Machine-learning estimates, not calculations

compound  case  method  charge-conserving binding energy for Fe_Hf(+1) + Zr_Hf(0) → Fe_Hf–Zr_Hf(+1) [eV]
m-HfO2  Fe occupying one Hf site with substitutional Zr on the Hf site as its nearest neighbour  ML-estimated HSE06  0